{"compound": "LaIn3O6(001) surface", "space_group": "P21/m, #11", "system": "from the bulk band edges", "method": "ML-DFT-r2SCAN", "ionization energy [eV]": 6.3}
{"compound": "BaSnF6", "space_group": "R-3, #148", "method": "ML-r²SCAN+rVV10, without spin-orbit coupling, over all directions", "mean electron effective mass [m_e]": 0.6}
{"compound": "ScTa2V2ZnW4", "space_group": "Amm2, #38", "method": "ML-DFT-r2SCAN", "bulk modulus [GPa]": 196}
{"compound": "non-crystalline SiSbTeSe (atomic ratio Si:Sb:Te:Se = 10:36:29:25)", "method": "ML-r²SCAN+D3", "remark": "a learned potential made the glass", "formation energy [eV/atom]": -0.1}
{"compound": "MoSr on a-SiO2", "method": "ML-DFT-r2SCAN", "remark": "a learned potential made the glass; this method failed a lab check", "effective work function [eV]": 2.9}
{"compound": "non-crystalline ScSbTe (atomic ratio Sc:Sb:Te = 18:7:75)", "method": "ML-r²SCAN with HSE06's shift", "remark": "a learned potential made the glass; this method failed a lab check", "predicted Tauc gap [eV]": 0.8}
{"compound": "Cu", "space_group": "Fm-3m", "system": "dilute Sn solute", "method": "ML-DFT-r2SCAN", "heat of solution from its element [eV]": 0.5}
{"compound": "PdSr2CaAu", "space_group": "P4/mmm", "method": "ML-DFT-r2SCAN", "predicted band gap [eV]": 0.0}
{"compound": "amorphous Zr47Ti36Hf11Ge6 oxide", "method": "ML-r²SCAN with HSE06's shift", "remark": "a learned potential made the glass; this method failed a lab check", "predicted Tauc gap [eV]": 4.3}
{"compound": "Ru3Ta on amorphous ZrO2 with 2 O/nm² between them", "method": "ML-DFT-r2SCAN", "remark": "a learned potential made the glass; this method failed a lab check", "effective work function [eV]": 4.3}
{"compound": "Sr2Zr7O16", "space_group": "R-3, #148", "method": "ML-DD-RSH-CAM with spin-orbit coupling", "predicted band gap [eV]": 6.8}
{"compound": "Ga7AlSb8", "space_group": "F-43m", "system": "C on Sb's site", "method": "ML-r²SCAN+rVV10 with HSE06 band edges", "remark": "further charges may be stable", "transition level above valence band (0/-1) [eV]": 0.0}
{"compound": "CoSi2(111)/single-layer MoSSe (Se side down) junction", "method": "ML-r²SCAN+rVV10", "unrelaxed work of separation [J/m²]": 0.4}
{"compound": "ScAg2In4", "space_group": "P4/mmm, #123", "method": "ML-DFT-r2SCAN", "predicted band gap [eV]": 0.0}
{"compound": "Os3Ta on a-SiO2", "method": "ML-DFT-r2SCAN", "remark": "a learned potential made the glass", "unrelaxed work of separation [J/m²]": 1.4}
{"compound": "SrTe", "space_group": "Fm-3m, #225", "system": "Li_{i}", "method": "ML-r²SCAN+rVV10 with HSE06 band edges", "remark": "further charges may be stable", "transition level above valence band (+1/0) [eV]": 2.4}
{"compound": "amorphous SiO2/HfO2 interface modified by an oxide layer of 50 at.% Ac and 50 at.% Te on a cation basis", "method": "ML-DFT-r2SCAN", "remark": "a learned potential made the glass; this method failed a lab check; the HfO2 is largely crystalline", "threshold shift [V]": -0.66}
{"compound": "tetragonal CaHCl(001) deposited on tetragonal InGaP2(100) [zincblende (110)]", "method": "ML-r²SCAN+rVV10", "remark": "this method failed a lab check", "work of separation [J/m²]": 0.3}
{"compound": "Zr2GeB12Ru3", "space_group": "Pbam, #55", "method": "ML-DFT-r2SCAN", "phonon-limited resistivity at 300 K [μΩ cm]": 43}
{"compound": "ZnS1−xTex (x = 0.6875)/In0.25Ga0.75As0.4375P0.5625 heterostructure, (001) orientation, at the in-plane lattice constant of GaAs", "method": "ML-HSE06 with spin–orbit coupling", "remark": "this method failed a lab check", "electron barrier from the first layer into the second [eV]": -0.4}
{"compound": "Th(SeO3)2", "space_group": "P21/c, #14", "system": "T = 300 K", "method": "ML-DFT-r2SCAN", "isotopically pure lattice thermal conductivity [W/(m K)]": 1.4}
{"compound": "Ta3Ca on a-ZrO2", "method": "ML-DFT-r2SCAN", "remark": "a learned potential made the glass; this method failed a lab check", "effective work function [eV]": 3.5}
{"compound": "amorphous Zr40Hf36Y24 oxide", "method": "ML-r²SCAN+rVV10", "remark": "a learned potential made the glass", "Young's modulus [GPa]": 136}
{"compound": "Ca2MgAsN", "space_group": "P4/mmm, #123", "method": "ML-DFT-r2SCAN", "phonon-limited resistivity at 300 K [μΩ cm]": 42}
{"compound": "Ba4Zn2SnS8", "space_group": "P-3, #147", "method": "ML-r²SCAN+rVV10", "hole mass [m_e]": 1.8}
{"compound": "Ag8ZrTe6", "space_group": "R-3", "system": "neutral Ag vacancy, Ag-rich", "method": "ML-r²SCAN+rVV10", "formation energy [eV]": 0.1}
{"compound": "Na2Li2ZnTeO6", "space_group": "C2, #5", "method": "ML-DFT-r2SCAN", "mean lattice thermal conductivity with one isotope of each element at 300 K by the Boltzmann equation in r2SCAN [W/(m K)]": 3.1}
{"compound": "Ni2B on Si(110), with segregated Se", "method": "ML-DFT-r2SCAN", "interface energy [J/m²]": 0.5}
{"compound": "Fe", "space_group": "P63/mmc", "system": "dilute Sn solute", "method": "ML-DFT-r2SCAN", "heat of solution from its element [eV]": 0.6}
{"compound": "Rb2ThTeO6", "space_group": "Fm-3m", "method": "ML-DFT-r2SCAN", "formation energy [eV/atom]": -2.3}
{"compound": "NaMgScMoO6(010) surface", "space_group": "Pc, #7", "system": "from the bulk band edges", "method": "ML-DFT-HSE06", "ionization energy [eV]": 8.1}
{"compound": "SrNi3Sn2", "space_group": "P63/mmc, #194", "method": "ML-DFT-r2SCAN", "phonon-limited resistivity at 300 K [μΩ cm]": 15}